{"compound": "Zr₃Pt₃Sb₄", "space_group": "I4̄3d", "system": "Eu at the Pt position (Eu_{Pt})", "method": "an ML model of the study of a defect (r2SCAN, against HSE06's band edges)", "remark": "further charges may be stable", "E_form (mid-gap Fermi level, growth conditions favoring the defect) [eV]": 4.07}
{"compound": "MoSCl", "space_group": "F4̄3m", "system": "H at an interstitial site (Hᵢ)", "method": "an ML model of the study of a defect (r2SCAN+rVV10, against HSE06's band edges)", "remark": "further charges may be stable", "E_form (mid-gap Fermi level, growth conditions favoring the defect) [eV]": 2.04}
{"compound": "YLaTe₃", "space_group": "Cmc2₁", "system": "H at an interstitial site (Hᵢ), in the growth environment that most promotes this defect", "method": "ML-r2SCAN+rVV10 with HSE06 band edges", "remark": "further charges may be stable", "defect formation energy E^f for a mid-gap Fermi level [eV]": 1.49}
{"compound": "Ge2TeS", "space_group": "Pm", "system": "interstitial Be", "method": "an ML model of the study of a defect (r2SCAN+rVV10, against HSE06's band edges)", "remark": "further charges may be stable", "E_form (mid-gap Fermi level, growth conditions favoring the defect) [eV]": 2.25}
{"compound": "InGaS₃", "space_group": "Cmc2₁", "system": "Mn at the In position (Mn_{In}), in the growth environment that most promotes this defect", "method": "ML-r2SCAN+rVV10 with HSE06 band edges", "remark": "further charges may be stable", "defect formation energy E^f for a mid-gap Fermi level [eV]": 0.35}
{"compound": "Cu₂CdSiSeS₃", "space_group": "Cm", "system": "Dy at the Cd position (Dy_{Cd}), in the growth environment that most promotes this defect", "method": "ML-r2SCAN with HSE06 band edges", "remark": "further charges may be stable", "defect formation energy E^f for a mid-gap Fermi level [eV]": 1.28}
{"compound": "ordered Sr₀.₈₇₅Ca₀.₁₂₅Se", "space_group": "P1̄", "system": "Se interstitial (Seᵢ), in the growth environment that most promotes this defect", "method": "ML-r2SCAN+rVV10 with HSE06 band edges", "remark": "further charges may be stable", "defect formation energy E^f for a mid-gap Fermi level [eV]": 1.63}
{"compound": "Ba₃ZnMnO₆", "space_group": "R3̄c", "system": "O interstitial (Oᵢ), in the growth environment that most promotes this defect", "method": "ML-r2SCAN with HSE06 band edges", "remark": "further charges may be stable", "defect formation energy E^f for a mid-gap Fermi level [eV]": 1.78}
{"compound": "Cd3Al2Se6", "space_group": "R3", "system": "interstitial Al, in the growth that favours it most", "method": "ML-r2SCAN+rVV10 with HSE06 band edges", "remark": "further charges may be stable", "defect formation energy E^f for a mid-gap Fermi level [eV]": 1.33}
{"compound": "ordered ZnSn₀.₅Ge₀.₅P₂", "space_group": "I4̄", "system": "Zn monovacancy (V_{Zn}), in the growth environment that most promotes this defect", "method": "ML-r2SCAN with HSE06 band edges", "remark": "further charges may be stable", "defect formation energy E^f for a mid-gap Fermi level [eV]": 1.66}
{"compound": "Cd3BeS4", "space_group": "P-43m", "system": "N on S's site, in the growth that favours it most", "method": "ML-r2SCAN with HSE06 band edges", "remark": "further charges may be stable", "defect formation energy E^f for a mid-gap Fermi level [eV]": 2.87}
{"compound": "ZrO2", "space_group": "Pca21", "system": "S on O's site", "method": "an ML model of the study of a defect (r2SCAN, against HSE06's band edges)", "remark": "further charges may be stable", "E_form (mid-gap Fermi level, growth conditions favoring the defect) [eV]": 2.26}
{"compound": "MgHfO₃", "space_group": "Pnma", "system": "F at the O position (F_{O}), in the growth environment that most promotes this defect", "method": "ML-r2SCAN with HSE06 band edges", "remark": "further charges may be stable", "defect formation energy E^f for a mid-gap Fermi level [eV]": -1.06}
{"compound": "InSb2S4Cl", "space_group": "C2/m", "system": "Sn on Sb's site, in the growth that favours it most", "method": "ML-r2SCAN+rVV10 with HSE06 band edges", "remark": "further charges may be stable", "defect formation energy E^f for a mid-gap Fermi level [eV]": 0.37}
{"compound": "Mg3HgS4", "space_group": "P-43m", "system": "interstitial C", "method": "an ML model of the study of a defect (r2SCAN, against HSE06's band edges)", "remark": "further charges may be stable", "E_form (mid-gap Fermi level, growth conditions favoring the defect) [eV]": 4.84}
{"compound": "P₂TeS₆", "space_group": "R3", "system": "N at the S position (N_{S}), in the growth environment that most promotes this defect", "method": "ML-r2SCAN+rVV10 with HSE06 band edges", "remark": "further charges may be stable", "defect formation energy E^f for a mid-gap Fermi level [eV]": 1.97}